Estimated by a model fitted to DFT

## P63/mmc AlTi4N3(0001) on P-62m SrAs(10-10)
estimated r2SCAN+rVV10 results
remark: this method failed a lab check: work of separation
work of separation (WoS): 2.5 J m⁻²

## tetragonal Ta2Ni(211)/rhombohedral RbLaO2(10-14) stack
estimated r2SCAN+rVV10 results
remark: this method failed a lab check: work of separation
work of separation (WoS): 1.4 J m⁻²

## trigonal NiTe2(0001)/cubic BAs(111)B stack
estimated r2SCAN+rVV10 results
remark: this method failed a lab check: work of separation
work of separation (WoS): 1.3 J m⁻²

## P63/mcm Ti5Si3(10-10) on P2/c Lu2WO6(001)
estimated r2SCAN+rVV10 results
remark: this method failed a lab check: work of separation
work of separation (WoS): 3.5 J m⁻²

## bcc Cs(100)/cubic TiC(100) stack
estimated r2SCAN+rVV10 results
work of separation (WoS): 0.5 J m⁻²

## Im-3m Na(110) on Fm-3m NdSb(100)
estimated r2SCAN+rVV10 results
work of separation (WoS): 0.6 J m⁻²

## monoclinic NbSb2(001)/tetragonal Ca4Sb2O(001) stack
estimated r2SCAN+rVV10 results
remark: this method failed a lab check: work of separation
work of separation (WoS): 1.1 J m⁻²

## FeB-type ZrGe(010)/hexagonal Pt2Si3(0001) stack
estimated r2SCAN+rVV10 results
work of separation (WoS): 2.8 J m⁻²

## I41/a SrWO4(112) on F-43m BN(110)
estimated r2SCAN+rVV10 results
work of separation (WoS): 1.1 J m⁻²

## hexagonal LaZn5(11-21)/tetragonal AuI(001) stack
estimated r2SCAN+rVV10 results
remark: this method failed a lab check: work of separation
work of separation (WoS): 0.5 J m⁻²

## fcc Cu(111)/L12 CuAu3(111) stack
estimated r2SCAN+rVV10 results
work of separation (WoS): 2.8 J m⁻²

## tetragonal Pd4S(100)/monoclinic HgCdO2(100) stack
estimated r2SCAN+rVV10 results
remark: this method failed a lab check: work of separation
work of separation (WoS): 1.5 J m⁻²

## hexagonal Re(0001)/tetragonal Cr5B3(112) stack
estimated r2SCAN+rVV10 results
work of separation (WoS): 5.6 J m⁻²

## P4/mmm MnGa(001) on Fd-3m LuRh2(111)
estimated r2SCAN+rVV10 results
work of separation (WoS): 4.1 J m⁻²

## I4/mmm Hf3Te2(001) on Fd-3m Ge(100)
estimated r2SCAN+rVV10 results
remark: this method failed a lab check: work of separation
work of separation (WoS): 0.4 J m⁻²

## I4/mmm Th2N2Te(101) on Cmm2 V2MoO8(010)
estimated r2SCAN+rVV10 results
work of separation (WoS): 1.5 J m⁻²

## R-3m Ba3Nb2O8(0001) on Cmcm TlI(010)
estimated r2SCAN+rVV10 results
work of separation (WoS): 0.5 J m⁻²

## hexagonal NbSe2(0001)/trigonal MgAl2C2(0001) stack
estimated r2SCAN+rVV10 results
remark: this method failed a lab check: work of separation
work of separation (WoS): 1.4 J m⁻²

## VSi2(0001) (C40 structure) covered by W(110)
estimated r2SCAN+rVV10 results
remark: this method has passed no lab check, and failed one on pairs that react
interfacial cleavage energy: 5.4 J m⁻²

## tetragonal W2B(001)/rhombohedral LaCuO3(01-12) stack
estimated r2SCAN+rVV10 results
work of separation (WoS): 6.6 J m⁻²

## Cmcm Zr3AlN(001) on P-3m1 Ta2C(01-11)
estimated r2SCAN+rVV10 results
work of separation (WoS): 3.5 J m⁻²

## orthorhombic ZrPtGe(001)/L10 MnPt(001) stack
estimated r2SCAN+rVV10 results
work of separation (WoS): 3.9 J m⁻²

## rhombohedral Ni3S2(01-12)/pyrite-type CuS2(100) stack
estimated r2SCAN+rVV10 results
work of separation (WoS): 1.8 J m⁻²

## orthorhombic NiGe(101)/cubic GaAs(111)A stack
estimated r2SCAN+rVV10 results
remark: this method failed a lab check: work of separation
work of separation (WoS): 1.7 J m⁻²